At the ML-DFT-HSE06 level, RbAlCdSe3 (space group Cmcm) shows an estimated band gap of 2.6 eV.